Surrogate-model predictions

According to estimated r2SCAN+rVV10, rhombohedral ZnPtF6(01-12) on rhombohedral MgTiO3(01-12) has a work of separation of 1.3 J/m².